Please note that all values here are machine-learned estimates of the indicated method's results, not actual calculations or measurements. Some random noise has been added.

In surrogate r²SCAN+rVV10, the relaxed interfacial work of separation associated with the interface between Ni(111) and SrMoO4(001) containing 6.9 S atoms per square nanometre (remark: this method failed a lab check: a work of adhesion's change between two substrates) is about 0.33 J/m2.
System: the K(110)/LaAlO3(11-20) interface after the addition of Cl impurities at 8.2e14 cm⁻² (remark: this method failed a lab check: a work of adhesion's change between two substrates); functional: surrogate r²SCAN+rVV10; relaxed separation energy per unit area: about 0.44 J/m2.
We report the surrogate r²SCAN work of separation after relaxation for ZnAl2O4(001) covered first with 13.8 C atoms per square nanometre and then with Sn(100) (remark: not checked against measurements) as 0.4 J/m2.
If you need the work of adhesion (energy per area to part the interface into relaxed surfaces, leaving the impurity where the energy is lower) for an interface holding 9.6 Mn atoms per square nanometre between Sb(0001) and Sr-terminated SrMoO3(001) (remark: this method has passed no lab check, and failed one on pairs that react), surrogate r²SCAN+rVV10 gives 0.85 J/m2.
Note that the surrogate r²SCAN work of separation (relaxed separated slabs minus the joined interface, per unit area, with the impurity on its preferred side) for a layer of Sn(100) on a substrate of ZnO(10-10) with Al at a dose of 6.0e14 cm^-2 sandwiched between them (remark: not checked against measurements) is 1.1 J/m2.
Within surrogate r²SCAN+rVV10, the relaxed separation work (lower of the values for leaving the impurity on the film or on the substrate) for the In(101)/Sr-terminated SrVO3(001) interface with S at a dose of 1.2e15 cm^-2 (remark: this method has passed no lab check, and failed one on pairs that react) comes to about 0.9 J/m2.
Question: For the Ir(001)/Nb2C(01-11) junction incorporating 12.4 H atoms per square nanometre (remark: this method has passed no lab check, and failed one on pairs that react), what is the relaxed interfacial work of separation in surrogate r²SCAN+rVV10? Answer: about 3.38 J/m2.
Using surrogate r²SCAN, we find that the relaxed separation work (lower of the values for leaving the impurity on the film or on the substrate) for Sn(100)/Li3PO4(110) with Mg impurities at 8.7e14 cm⁻² between film and substrate (remark: not checked against measurements) is 0.3 J/m2.
